Calculated results with some random noise added

1. monoclinic hafnium dioxide, diffusion of interstitial Mo, q=+2, unpaired electrons: 2: approximate DFT (r2SCAN) migration energy along [1 0 1] 2.93 eV